Au(001) on top of Ca-terminated CaSnO3(010) | ML-r2SCAN+rVV10 with HSE06 band edges | Schottky barrier to the conduction band: 1.45 eV
Cu(001) on top of β-gallia-structured Ga2O3(100) | ML-r2SCAN+rVV10 with HSE06 band edges | Schottky barrier to the conduction band: 0.43 eV
Cu(111) on top of LaGaO3(120) | ML-r2SCAN+rVV10 with HSE06 band edges | Schottky barrier to the conduction band: 2.44 eV
TiN(001) on top of Bi2O3(−101) | ML-r2SCAN+rVV10 with HSE06 band edges | Schottky barrier to the conduction band: 0.72 eV